A machine-learned model estimated all of the following values to approximate the stated functional; they are not calculations or measurements. Some random noise has been added.

ML-DFT (r2SCAN) predicts the segregation energy (minimum dopant energy over interface sites minus its energy within the semiconductor) for the a-Y0.8Al0.2O1.5/Si(001) heterointerface hosting one molybdenum atom in an interstitial position (remark: an idealized interface; a learned potential made the glass) to be about 0.4 eV.
In the case of an interstitial nitrogen atom at the interface that SiGe(110) forms with Hf5Si3 (remark: an idealized interface), the solute segregation energy (energy with the dopant at its preferred interface site less that with it in the semiconductor) from ML-DFT (r2SCAN) is about -2.2 eV.
Going by ML-DFT (r2SCAN), the interfacial segregation energy for the aluminum-on-Si substitution at the ZrAg/Si(001) interface (remark: an idealized interface) should be -2.0 eV.
Using ML-DFT (r2SCAN), we find that the segregation energy (negative when the best interface site is more stable than a site inside the semiconductor) for the aluminum-on-Si substitution placed at the a-Dy0.6Hf0.4O1.7-on-SiGe3(001) interface (remark: an idealized interface; a learned potential made the glass) is -0.2 eV.
For the a-Ga2O3/Si(001) heterointerface hosting one zinc atom in place of a host Si atom (remark: an idealized interface; a learned potential made the glass), the segregation energy (negative when the best interface site is more stable than a site inside the semiconductor) at the ML-DFT (r2SCAN) level of theory is about 0.5 eV.
